Machine-learning estimates, not calculations

Compound, Symmetry, Case, Method, Remark, Result
o-HfO₂, "Pca2₁, #29", defect pair of interstitial vanadium and La substituting for Hf, surrogate HSE06, shallow levels aren't counted, transition level ε(2-/3-) measured down from the CBM 0.52 eV
AlN, -, Y–As defect pair (Y(Al)–As(N)), surrogate HSE06, shallow levels aren't counted, donor ionization energy (+/0) 4.01 eV
monoclinic ZrO2, P21/c, Ca on Zr's site next to interstitial Mn, estimated HSE06, shallow levels aren't counted, transition level ε(3+/2+) measured down from the CBM 5.01 eV
Si, -, Zn–Lu defect pair (Zn(Si)–Lu(Si)), surrogate HSE06, shallow levels aren't counted, transition level ε(0/-) measured down from the CBM 0.61 eV
alpha-Al2O3, R-3c, "vacancy of Al next to interstitial vanadium (V, which isn't a vacancy)", ML-estimated HSE06, shallow levels aren't counted, transition level ε(2+/+) measured down from the CBM 6.99 eV
cassiterite (SnO₂), -, defect pair of interstitial vanadium and interstitial Co, ML-HSE06, shallow levels aren't counted, transition level ε(5+/4+) measured down from the CBM 1.54 eV
beta-Ga2O3, C2/m, interstitial Na next to interstitial O, ML-estimated HSE06, shallow levels aren't counted, transition level ε(+/-) measured down from the CBM 1.52 eV
low quartz (SiO₂), -, defect pair of interstitial vanadium and Ge substituting for Si, ML-predicted HSE06, shallow levels aren't counted, donor ionization energy (+/0) 2.98 eV
diamond-cubic Ge, Fd-3m, O on Ge's site next to Sn on Ge's site, estimated HSE06, shallow levels aren't counted, transition level ε(-/2-) measured down from the CBM 0.03 eV
monoclinic ordered Hf₀.₅Zr₀.₅O₂, "Pc, #7", "Zn–Ba defect pair (Zn(Hf)–Ba(Hf)), an ordered alloy", estimated HSE06, shallow levels aren't counted, transition level ε(2-/4-) measured down from the CBM 3.31 eV
fluorite CeO₂, -, I–C defect pair (I(O)–C(O)), ML-estimated HSE06, shallow levels aren't counted, transition level ε(+/-) measured down from the CBM 0.74 eV